Task: estimate the ML-r2SCAN meta-GGA result for La₃Ta₄Pt₂Rh₈ in R3̄.
Answer: vib. free energy (50 K) 22 meV/atom

Task: estimate the ML-r2SCAN+rVV10 shifted to the HSE06 gap result for CdWTeO6 in P-421m.
Answer: ideal PCE at 0.5 μm absorber thickness (direct transitions only) 0 %